# Predictions of a model fitted to DFT for possibly hypothetical materials (not simulated directly)

According to ML-r2SCAN meta-GGA, a (11-21)-oriented surface of Dy3WO6(BO3) in P6_3 (remark: 4f levels left out) has an ionization energy of 6.5 eV.
At the ML-r2SCAN meta-GGA level, a dilute Au solute in Al in P63/mmc shows a ΔH_sol (elemental solute reference) of -0.4 eV.
According to ML-r2SCAN+rVV10, bilayer NbFeTe4 (remark: this method failed a lab check) has a separation work of 0.36 J/m2.
According to ML-r2SCAN meta-GGA, a (211)-oriented surface of CsCl-type VTc has an E_surf of 3.5 J/m2.
According to ML-r2SCAN with HSE06 band edges, Mg_{In} in In2TeO6 in P321 (Δμ at the growth limit of lowest defect ΔHf) (remark: further charges may be stable) has a formation energy for EF in the middle of the band gap of 1.4 eV.
According to ML-r2SCAN meta-GGA, K2CaCeSe4 in P2/m has an ion-clamped dielectric constant (r²SCAN) of 5.4.
At the ML-r2SCAN+U level, a (110)-oriented surface of RbNi2CoO6 in C2/m (from the bulk band edges) shows an ionization energy of 5.7 eV.
According to ML-r2SCAN with HSE06 band edges, Cu on As's site in Ca5Ga2As6 in Pbam (in the growth that favours it most) (remark: further charges may be stable) has a formation energy for EF in the middle of the band gap of 1.1 eV.
According to ML-r2SCAN meta-GGA, Li3FeBi2PO8 in C2/c (remark: without LO-TO splitting) has a highest-frequency Γ mode without LO–TO splitting of 943 cm-1.
At the ML-r2SCAN+rVV10 level, amorphous Ge0.23As0.08Se0.69 (remark: a learned potential made the glass) shows a gravimetric density of 4.2 g/cc.
According to ML-r2SCAN meta-GGA, Ca2Rh3PtSn4 in P-4m2 has a heat of formation of -0.7 eV/atom.
At the ML-r2SCAN+rVV10 level, amorphous As0.15Se0.82S0.03 (remark: a learned potential made the glass) shows an energy of formation from the elements of 0.1 eV/atom.
At the ML-r2SCAN meta-GGA level, Tl4NpO5 in I4/m shows a predicted E_gap of 1.4 eV.
According to ML-HSE06 + spin-orbit coupling, Al0.9375Ga0.0625N/InN on In0.3125Al0.6875N(0001) (remark: this method failed a lab check) has a hole barrier from Al0.9375Ga0.0625N into InN of -1.1 eV.
At the ML-r2SCAN+rVV10 level, amorphous Hf56La44 oxynitride with 25% N (remark: a learned potential made the glass) shows a gravimetric density of 8.0 g/cc.
According to ML-HSE06 hybrid DFT, V_{P} in filled skutterudite NpFe4P12 (remark: further charges may be stable) has an ε(0/1-) − Ev of 0.6 eV.